Estimates, from a fitted model

For each compound: ML-estimated band gap [eV]; ML-estimated Debye characteristic temperature [kelvins]; ML-estimated thermal conductivity λ [W m⁻¹ K⁻¹]; ML-estimated bulk modulus [GPa]
RuO$_{0.19}$S$_{1.71}$ is 1.32, 518, 12.0, 189
Cs$_2$SnBr$_{0.43}$Cl$_{5.57}$ is 4.26, 131, 0.65, 10.5
NaYS1.6Te0.4 is 3.13, 297, 2.34, 43.9
CsGeSe$_4$Y (Pbca) is 2.25, 169, 0.82, 21.3
NiH$_5$CSO$_8$ is 4.82, 452, 2.31, 42.5
Si0.17Ge0.83 is 0.89, 391, 18.1, 79
Dy$_{0.96}$Y$_{0.04}$P$_2$ is 0.87, 364, 2.40, 89
Ba$_2$BrCl$_5$Pd is 2.21, 174, 0.82, 27.4
Br$_3$InO$_9$ (P2$_1$/c) is 4.77, 230, 1.75, 24.5
H$_{10}$HgP$_6$Se$_2$ (P2$_1$/c) is 2.47, 201, 1.59, 13.3
MoO0.4Se1.6 is 1.53, 259, 17.1, 49.8
CeFNbO$_4$ is 3.15, 394, 2.32, 106
AgAl$_3$K$_2$Se$_6$ is 2.76, 197, 0.72, 26.4
BaSi$_{0.03}$Ti$_{0.97}$O$_3$ is 3.25, 412, 3.71, 123
CsPb$_{0.27}$Sn$_{0.73}$I$_3$ is 1.29, 116, 0.307, 14.4
Be$_{0.09}$Al$_2$Ni$_{0.91}$O$_4$ is 3.87, 761, 8.2, 219